formula & symmetry & case & method & remark & result \\
\hline
Y2AlSe & R-3m & (10-14) surface & ML-r2SCAN+rVV10 & - & γ$_{surf}$ 0.83 J/m^2 \\
SiAlO$_x$N$_y$ glass (Si:Al = 63:37, O:N = 68:32) & - & - & ML-r²SCAN & a learned potential made the glass & formation energy -2.30 eV per atom \\